Provenance: each value below was estimated by a machine-learned model emulating the named method, and none was calculated or measured. Some random noise has been added.

Next is one Zn atom in place of a host Ge atom placed at the amorphous Tm0.9Zn0.1O1.45-on-Ge(001) interface (remark: an idealized interface; a learned potential made the glass), where ML-r2SCAN puts the segregation energy (final minus initial energy as the dopant leaves the semiconductor interior for the best interface site) at -0.06 eV.
Turning to the B_i defect added to a dopant-vacancy complex of composition In2V in germanium, the ML-HSE06 trapping energy (energy released when the neutral cluster binds one more neutral interstitial) amounts to about 4.5 eV.
The table lists the ML-HSE06 binding energy (neutral pair relative to its separate neutral parts, positive if bound) for the In_Ge substitutional defect as a nearest neighbour of substitutional Cr on the Ge site in SiGe as about 0.55 eV.
The ML-HSE06 functional places the neutral binding energy (referenced to the two isolated neutral defects, positive if pairing is favoured) for Re at a site normally held by Si as a nearest neighbour of the Fe interstitial in SiGe, ordered as zinc blende (the real alloy is random) at 2.0 eV.
In ML-r2SCAN, the relaxed work of separation associated with the Pb(111)/scheelite-type HfGeO4(112) interface with N at 0.38 monolayer coverage (remark: not checked against measurements) is 0.5 J/m2.
Question: For K(110)/Ti-ended 211 MAX-type Ti2AlN(0001) with an amount of B equivalent to 0.50 ML between film and substrate (remark: not checked against measurements), what is the relaxed work of separation (cost per unit area of detaching the film, with the impurity on the more favourable face) in ML-r2SCAN? Answer: 1.1 J/m2.
Based on ML-r2SCAN+rVV10, the relaxed adhesion energy (work per area to split the interface, minimized over which surface keeps the impurity) for corundum-type In2O3(0001) coated with Ir(111), with 14.0 atoms/nm² of F at the boundary (remark: this method failed a lab check: a work of adhesion's change between two substrates) is estimated at 1.1 J/m2.
Estimated binding energy (neutral pair relative to its separate neutral parts, positive if bound) for the first-neighbour pair formed by Cl at an interstitial site and an extra Na atom between lattice sites in Ga2O3 (C2/m) (ML-HSE06): about 2.8 eV.
